Estimates, from a fitted model

For each compound: ML-estimated band gap [eV]; ML-estimated melting point [kelvin]
Mn1 S5 Sn1 Y2 = 1.42 1500
Mn3.4Sr0.6Ta2O9 = 3.07 1800
CdGa0.06Al1.94S4 = 3.89 1500
GaP0.9Sb0.1 (F-43m) = 1.96 1500
Cu0.96Zn0.96O0.96N0.12 = 1.88 1400
Ba3P2 (barium phosphide) (C2/m) = 1.09 1500
Ga1 Ho1 O3 = 5.09 2100
Ca2 K1 O10 Ta3 = 3.91 1900
CsBa2Ta0.6Nb2.4O10 = 3.34 1700
Sr0.53Ca0.47CuO2 = 1.37 1600
Ca1 S2 Se1 Zn2 = 3.24 1500
Ca0.06Mg1.94IN = 3.35 1400
Li0.06Mg0.94WO4 = 4.13 1600
Na3AgSn3Se8 = 1.76 830
Sb1.92Bi0.08S6O21 = 4.61 570
Bi6 Cd3 Cl1 Se10 = 0.83 1000
AgI0.03Br0.97 = 2.56 700
Ge0.3Pb0.7Br2 = 2.87 590
La3SbO6.58N0.42 = 3.80 2000
Br1 O1 Y1 = 5.78 1700
Ag1 Nb2 S10 W1 = 1.41 1100
Pb0.1Ba1.9MgMoO6 = 2.59 2000
Cl6 Cs2 Eu1 Li1 = 3.14 910
SrBr1.88Cl0.12 = 6.29 1000